ScTiCu4BaGa (P4/mmm) by ML-r2SCAN → plasma frequency 3.44 eV
Ba3RhAu3 (C2/m) by ML-r2SCAN → plasma frequency 2.17 eV
Ru2SnSi (P1) by ML-r2SCAN, from the Fermi surface → mean plasma frequency 1.04 eV
KIn10Bi2Se4 (P-62m) by ML-r2SCAN+rVV10 → plasma frequency 2.64 eV